Predictions of a model fitted to DFT for real and hypothetical materials (not first-principles results).

Q: What does ML-r2SCAN, without spin-orbit coupling, over all directions give for AsCoO3 (space group C2/m)?
A: The average electron effective mass is 1.68 m₀.

Task: estimate the ML-r2SCAN+rVV10 result for C17H21ClS (space group P-1).
Answer: average electron effective mass 5.8 m₀